ML estimates for real and hypothetical materials

Q: What does ML-DFT-r2SCAN give for Os5Ir in #189?
A: The bulk modulus is 367 GPa.